Na2Mg3Te4 (Pm), at 300 K by ML-r2SCAN meta-GGA → C_V 1.21 MJ/(m³ K)
monoclinic Rh7Ga7Ca14K3O43 (C2), at T = 300 K by ML-r2SCAN meta-GGA → C_V 2.65 MJ/(m³ K)
monoclinic HfSeTe (P2_1/m), at T = 300 K by ML-r2SCAN+rVV10 → C_V 1.41 MJ/(m³ K)
monoclinic WMg3N4 (Pc), at T = 300 K by ML-r2SCAN meta-GGA → C_V 2.32 MJ/(m³ K)
tetragonal HgGa8Sr3O16 (I-4), at T = 300 K by ML-r2SCAN+rVV10 → C_V 2.26 MJ/(m³ K)
tetragonal NiZnF4 (I4_1md), at T = 300 K by ML-r2SCAN+U → C_V 3.11 MJ/(m³ K)
triclinic PTe (P-1), at T = 300 K by ML-r2SCAN+rVV10 → C_V 1.26 MJ/(m³ K)
monoclinic NiMgO2 (P2_1/m), at T = 300 K by ML-r2SCAN+U → C_V 3.45 MJ/(m³ K)
tetragonal BeMg4O5 (I-4m2), at T = 300 K by ML-r2SCAN meta-GGA → C_V 2.82 MJ/(m³ K)
tetragonal BeZn4Se5 (I-4m2), at T = 300 K by ML-r2SCAN meta-GGA → C_V 1.77 MJ/(m³ K)
trigonal Mn2SrSb2 (P-3m1), at T = 300 K by ML-r2SCAN+rVV10 → C_V 1.43 MJ/(m³ K)
Ca3Bi2Se6 (R-3m), at 300 K by ML-r2SCAN+rVV10 → C_V 1.44 MJ/(m³ K)